Compound; Symmetry; Theory; Remark; Result
PdCoO₂(011̄2) [R3̄m] contact to Cu₂CdSnTe₄(001) [I4̄2m]; -; ML-r2SCAN+rVV10 with HSE06 band edges; this method failed a lab check; electron barrier 0.22 eV
Al₀.₁₈₇₅Ga₀.₈₁₂₅As₀.₈₁₂₅P₀.₁₈₇₅/In₀.₉₃₇₅Al₀.₀₆₂₅As heterojunction, (001) orientation, at the in-plane lattice constant of InP; -; ML-HSE06+SOC; this method failed a lab check; hole barrier from the first layer into the second -0.06 eV
Al1 Cr1 S3; #36; ML-r2SCAN+rVV10 and PBEsol+U; -; static dielectric constant 10.0
amorphous Si63Sr20La17 oxide; -; an ML model of a learned potential; -; density 3.50 g/cm³